Surrogate-model predictions for materials that may not exist (not first-principles results)

Q: What does ML-r2SCAN meta-GGA give for Hf6SiC4 in Cmcm?
A: The energy of cohesion is 7.69 eV atom⁻¹.

Task: estimate the ML-r2SCAN meta-GGA result for ScSb3O6 in P63/mcm.
Answer: energy of cohesion 4.79 eV atom⁻¹